# Estimates from a network trained on simulations for real and hypothetical materials (not simulated directly)

ML-r2SCAN+rVV10 with HSE06 band edges run on KCl (100)/ZrSe2 (0001) finished: band offset VBM(film) − VBM(substrate) = -1.34 eV
ML-r²SCAN run on Sr2Ti3Ru2Se4O8 in Immm, neutral Sr vacancy, Sr-rich finished: formation energy E_f = 6.38 eV
ML-HSE run on Ca1 Co2 Ge2 Mg1 in P-3m1 finished: predicted band gap = 0.00 eV
ML-r2SCAN+rVV10 run on Se4 Sn1 Tl4 in P21/c, neutral vacant Tl site (Va_Tl), thallium-rich environment finished: formation energy E_f = 1.61 eV
ML-r²SCAN run on B3 Mg2 Mo1 S8 in R-3m finished: conduction-band effective mass = 1.20 m₀
ML-r²SCAN run on (10-11) Sc1 Si4 Zr3 surface in R-3m finished: work function Φ = 3.61 eV
ML-r²SCAN run on (01-1) Ca1 F6 Ru1 surface in P-1, from the bulk band edges finished: VBM depth below vacuum = 6.96 eV
ML-r²SCAN run on Fe16 La7 in I-42m finished: ρ(300 K) = 189 uOhm cm
ML-r²SCAN run on Ni2 Pd1 Te2 in I4/mmm finished: E_form = -0.15 eV/atom
ML-r2SCAN with HSE06 band edges run on Ba1 Ga2 K1 N2 Na1 O2 in P2/m, vacant Ga site (Va_Ga), optimal growth conditions for forming the defect (remark: further charges may be stable) finished: defect formation energy with E_F halfway between the VBM and CBM = 4.17 eV
ML-r2SCAN+U run on Cu2 Fe1 O4 in I41/amd (remark: without LO-TO splitting) finished: ω_max(Γ) = 656 1/cm
ML-r²SCAN run on (001) ordered W0.5Mo0.5Si2 surface in P4/mmm finished: work function Φ = 4.42 eV
ML-r²SCAN run on LaCeH2Te2 in P-6m2 finished: valence-band hole effective mass = 8.7 m₀
ML-r2SCAN+rVV10 run on ZnSnSb2 (zinc tin antimonide) in P21/c, (010) surface plane finished: E_surf = 0.50 J/m2
ML-GGA-PBEsol run on Nb2 Ni1 Rh1 in I4/mmm finished: modulus of rigidity (G) = 66 GPa
ML-r²SCAN run on Mg3Be2S5 in P1 finished: average linear thermal expansion coefficient at 300 K = 6.7 ×10⁻⁶ K⁻¹
ML-r2SCAN+rVV10 run on C5H4N2O7U in P3m1 finished: modulus of rigidity (G) = 13.1 GPa
ML-GGA-PBEsol run on Mn4 Ni5 in I4/mmm finished: ρ(300 K) = 14.5 uOhm cm
ML-HSE run on Ca4La2VWO12 in C2/m finished: optical permittivity ε_opt = 4.26
ML-HSE run on Al2 Au1 Rb1 in P4/mbm finished: predicted band gap = 0.00 eV
ML-r2SCAN+rVV10 run on (011) In1 Rh1 Sb2 surface in P1 finished: E_surf = 0.88 J/m2
ML-RPBE run on V7Cu21PbO21 in F-43m, (110) surface finished: energy of hydrogen adsorption with the revised Perdew–Burke–Ernzerhof (RPBE) functional = -0.27 eV
ML-r2SCAN with HSE06 band edges run on ZrZn2 on 3C-SiC(001) (remark: this method failed a lab check) finished: electron barrier height = 0.39 eV
ML-r2SCAN+rVV10 with HSE06 band edges run on Ta (110) coating on rutile-structured ZnF2 (110) finished: electron barrier height = 1.39 eV
ML-r2SCAN+rVV10 with HSE06 band edges run on HfGe2 (010)/LiI (100) stack (remark: this method failed a lab check) finished: electron barrier height = 1.87 eV
ML-r2SCAN+rVV10 with HSE06 band edges run on Yb (110)/CsGeI3 (11-20) stack (remark: this method failed a lab check) finished: electron barrier height = 0.49 eV
ML-r2SCAN+rVV10 run on YH2 (110) deposited on MgF2 (100) (remark: this method failed a lab check) finished: work of separation W_sep = 0.70 J/m2
an ML model of a dielectric-dependent hybrid+SOC run on junction between KTaO3 and Ca0.5Pb0.5Sn0.25Ti0.75O3 grown on Ba0.5Pb0.5TiO3(001) (remark: this method failed a lab check) finished: band offset CBM(second layer) − CBM(first layer) = 0.00 eV
ML-r²SCAN run on Hf2Cu/6H-SiC (0001) finished: interfacial energy = 0.99 J/m2
ML-r²SCAN run on Sn in I4/mmm, dilute Mn solute finished: solution energy E_sol (elemental solute reference) = 0.49 eV
ML-r2SCAN+rVV10 with HSE06 band edges run on I-42d ZnSiAs2(110) on R-3m KBiS2(11-20) finished: band offset VBM(film) − VBM(substrate) = 1.40 eV
ML-r²SCAN run on Br3 C3 Cs1 N7 in Pca21 finished: valence-band hole effective mass = 9.4 m₀